Source of all values: a machine-learned model estimating the named method's output, not calculations or measurements. Some random noise has been added.

The ML-r²SCAN dopant segregation energy (positive if the dopant prefers the semiconductor interior to every interface site) for the NbB/Si(111) interface with interstitial ruthenium (remark: an idealized interface) is -2.28 eV.
With exchange and correlation described by ML-r²SCAN, the segregation energy (energy change on moving the dopant from inside the semiconductor to its most stable interface site) for the hydrogen interstitial at the interface that Ge(001) forms with Rh (remark: an idealized interface) is about -1.1 eV.
The predicted segregation energy (best interface site versus semiconductor bulk, negative values favour pile-up) for a single nitrogen interstitial at the interface between Dy0.9Si0.1O1.55 and SiGe(001) (remark: an idealized interface; a learned potential made the glass), using ML-r²SCAN, is about -1.10 eV.
If ML-r²SCAN is used for Ir on Si(110) with interstitial oxygen at the interface (remark: an idealized interface), the resulting segregation energy is -0.6 eV.
With the ML-r²SCAN functional, the interface segregation energy (referenced to the dopant inside the semiconductor, negative if the best interface site attracts it) for the sulfur interstitial at the interface of Si(001) with an overlayer of TaYO4 (remark: an idealized interface; a learned potential made the glass) works out to -3.2 eV.
At the ML-r²SCAN level, the interfacial dopant segregation energy for a single antimony atom replacing Si at the YCu5 (relaxed from COD 2106139)/Si(110) interface (remark: an idealized interface) is -1.4 eV.
In the ML-r²SCAN description of Ni on SiGe(110) with the Al_Si substitutional defect at the interface (remark: an idealized interface), the solute segregation energy (energy with the dopant at its preferred interface site less that with it in the semiconductor) is -0.9 eV.
ML-r²SCAN puts the best-site segregation energy for an interstitial chromium atom at the junction of Ga and Ge(001) (remark: an idealized interface) at -2.0 eV.
The ML-r²SCAN dopant segregation energy (positive if the dopant prefers the semiconductor interior to every interface site) for an interstitial vanadium atom where Pd (fcc) meets SiGe(110) (remark: an idealized interface) is -2.8 eV.
Note that the ML-r²SCAN bulk-to-interface transfer energy (dopant energy at the best interface site minus that in the semiconductor) for an interstitial vanadium atom at the interface of YGe on Si(001) (remark: an idealized interface) is -0.2 eV.
Entry for substitutional zinc at the interface of Cr3Ge on Ge(111) (remark: an idealized interface): ML-r²SCAN bulk-to-interface segregation energy = about -0.9 eV.
The ML-r²SCAN number for the best-site segregation energy of an interface between Zr5Si3 (Mn5Si3 type) and Si(111) containing the As_Si substitutional defect (remark: an idealized interface) is -1.7 eV.
Note that the ML-r²SCAN interface segregation energy for aluminum on a host lattice site in the interfacial region of Sn (white tin)/Si(111) (remark: an idealized interface) is -0.96 eV.
Within the ML-r²SCAN approximation, the interface segregation energy for an interstitial chromium atom at the buried interface of Dy0.9Si0.1O1.55-covered SiGe(001) (remark: an idealized interface; a learned potential made the glass) takes the value -6.9 eV.
